Machine-learning estimates, not calculations

With ML-estimated r2SCAN+rVV10, we obtain for Ca2ZnN2(001) on top of InP(110) an interfacial work of separation of 0.7 J/m2. Calculations on P42/mnm GeO2(100) on Pnnm OsAs2(101) with ML-estimated r2SCAN+rVV10 yield an interfacial work of separation of 1.1 J/m2.